Surrogate-model predictions

crystal	functional	remark	interfacial work of separation [J/m^2]
P63/mmc Be(0001) grown on Fm-3m Ac(110)	estimated r2SCAN+rVV10	-	2.02
Fm-3m NiSi2(111) grown on Pa-3 MgSe2(100)	estimated r2SCAN+rVV10	this method failed a lab check: work of separation	0.67
R3m NiS(02-21) on Fm-3m BaS(100)	estimated r2SCAN+rVV10	this method failed a lab check: work of separation	0.7
P-6m2 MoP(0001) grown on P-4m2 InGaSb2(100) [zincblende (110)]	estimated r2SCAN+rVV10	this method failed a lab check: work of separation	2.75
Pm-3m YPd3(110) grown on Pm-3m KMgF3(100)	estimated r2SCAN+rVV10	this method failed a lab check: work of separation	1
C2/m CuAl(11-2) grown on R-3m PtCoO2(01-12)	estimated r2SCAN+rVV10	-	2.67
P-4m2 Ga2AsP(100) [zincblende (110)] grown on I-42d CuGaSe2(110)	estimated r2SCAN+rVV10	-	1.56
P6/mmm La10Si8O3(10-10) on Pm-3m ScRh3(111)	estimated r2SCAN+rVV10	-	3.24
Im-3m Nb(110) on I41/amd HfSiO4(101)	estimated r2SCAN+rVV10	this method failed a lab check: work of separation	2.03
I-4 Ti3Ge(101) grown on Pnma Ir2Si(001)	estimated r2SCAN+rVV10	-	4.67
I-4 ZnAl2Te4(100) on P4/nmm CaHBr(001)	estimated r2SCAN+rVV10	-	0.14
P2/c InTaO4(010) grown on C2/c Ta2O5(111)	estimated r2SCAN+rVV10	-	1.84